Values estimated by a neural network (not first-principles results)

ML-DFT-r2SCAN run on amorphous Co60B11Ta19Ti10 (remark: a learned potential made the glass; the modulus is about 15% above a fully relaxed glass's) finished: Young's modulus (Y) = 170 GPa
ML-r²SCAN+rVV10 run on non-crystalline P-Al-O (cation ratio P:Al = 57:43) (remark: a learned potential made the glass) finished: Young's modulus (Y) = 66 GPa
ML-r²SCAN+rVV10 run on non-crystalline boron-carbon (23 at.% B and 77 at.% C, density 2.341 g/cm³) (remark: a learned potential made the glass) finished: Young's modulus (Y) = 303 GPa
ML-r²SCAN+rVV10 run on non-crystalline nitrogen-tellurium-selenium (49 at.% N, 37 at.% Te and 14 at.% Se) (remark: a learned potential made the glass) finished: Young's modulus (Y) = 24 GPa
ML-r²SCAN+rVV10 run on non-crystalline SiB0.151C0.137N0.082 (density 2.811 g/cm³) (remark: a learned potential made the glass) finished: Young's modulus (Y) = 173 GPa
ML-r²SCAN+rVV10 run on non-crystalline (Sn0.69Hf0.17Si0.14)O2 (remark: a learned potential made the glass) finished: Young's modulus (Y) = 119 GPa
ML-r²SCAN+rVV10 run on non-crystalline Ti/Ga-doped Ta2O5 (9 cation % Ti and 5 cation % Ga) (remark: a learned potential made the glass) finished: Young's modulus (Y) = 92 GPa
ML-r²SCAN+rVV10 run on non-crystalline Y20.4Hf18.1O50.4N11.1 (remark: a learned potential made the glass) finished: Young's modulus (Y) = 127 GPa
ML-r²SCAN+rVV10 run on non-crystalline Ti18.3P15.4Y2.9O31N32.3 (remark: a learned potential made the glass) finished: Young's modulus (Y) = 131 GPa
ML-r²SCAN+rVV10 run on amorphous Sn62B24Mo14 oxide (remark: a learned potential made the glass) finished: Young's modulus (Y) = 96 GPa
ML-r²SCAN+rVV10 run on non-crystalline Zr-Al-O (cation ratio Zr:Al = 57:43) (remark: a learned potential made the glass) finished: Young's modulus (Y) = 146 GPa
ML-r²SCAN+rVV10 run on non-crystalline Si0.117B0.312C0.571:H (23 at.% H, density 2.093 g/cm³) (remark: a learned potential made the glass) finished: Young's modulus (Y) = 173 GPa